A machine-learned model estimated all of the following values to approximate the stated functional; they are not calculations or measurements. Some random noise has been added.

ML-predicted r2SCAN puts the interfacial segregation energy for the Mg/Ge(001) heterointerface hosting the Mn interstitial (remark: an idealized interface) at -2.02 eV.
Density functional theory with ML-predicted HSE06 puts the incremental binding energy (separate cluster and interstitial minus the combined complex, all neutral) for Si (silicon) containing a single Ta interstitial attached to a single In2V defect at about 1.9 eV.
Using ML-predicted r2SCAN, we find that the work of separation (relaxed, with the impurity staying on whichever surface gives the lower energy) for Pb(001) on TaSi2(11-21) with 2.6e14 O atoms per square centimetre trapped beneath the film (remark: not checked against measurements) is about 0.7 J/m².
When Be on Si's site next to Pt on Si's site in diamond cubic Si (Fd-3m) is treated with ML-predicted HSE06, the Eb (positive = bound) for neutral defects is 0.7 eV.
The ML-predicted r2SCAN number for the dopant segregation energy of In substituting for Si located at the SiGe(110)/Cd boundary (remark: an idealized interface) is about -0.9 eV.
For reference, the ML-predicted HSE06 capture energy (drop in energy on adding one neutral interstitial to the neutral cluster) for a vacancy with four Se on neighbouring lattice sites in diamond-cubic Ge (Fd-3m) with the Cu interstitial attached is 1.6 eV.
Within ML-predicted HSE06, the binding energy for neutral defects (isolated defects minus complex) for Cd on Ga's site next to interstitial O in zinc-blende GaSb (F-43m) comes to about 0.37 eV.
What does ML-predicted HSE06 give for the E_bind for neutral pair from neutral constituents (isolated defects minus complex) of interstitial Cl next to interstitial Ni in 2H-MoS2 (P63/mmc)? about 0.7 eV.
For a system consisting of substitutional lithium on the silicon site complexed with a gold interstitial in zinc-blende SiGe (atomically ordered alloy), the ML-predicted HSE06 binding energy (positive if they attract) (between neutral defects) is 3.4 eV.
The E_bind (neutral defects, isolated defects minus complex) that ML-predicted HSE06 assigns to the (C_O + Feᵢ) complex in tetragonal GeO₂ is 3.6 eV.
Checked the ML-predicted HSE06 trap binding energy (last interstitial only, all species neutral, positive if trapped) for the Na interstitial added to a complex of one vacancy and three Se on adjoining lattice sites in diamond cubic silicon (Fd3̄m, no. 227) and got 2.2 eV.
Note that the ML-predicted HSE06 association energy (positive = bound) for neutral defects for the Ru_Si-Sr_Si associate in zinc blende SiGe (modeled as an ordered alloy) is 0.9 eV.
Q: What is the ML-predicted HSE06 Eb for neutral pair from neutral constituents (positive = bound) for the Zr–Cl complex (Zr(Si)–Clᵢ) in Si-I? A: 2.3 eV.
Turning to In(101)/4H-structured SiC(11-20) with 8.4e14 Cl atoms per square centimetre between film and substrate (remark: not checked against measurements), the ML-predicted r2SCAN relaxed separation work (lower of the values for leaving the impurity on the film or on the substrate) amounts to 1.3 J/m².
The interstitial binding energy (relative to the existing neutral cluster and a distant neutral interstitial, positive if bound) obtained with ML-predicted HSE06 for the Sc interstitial trapped by the vacancy-dopant cluster B3V in Si-I is 4.63 eV.
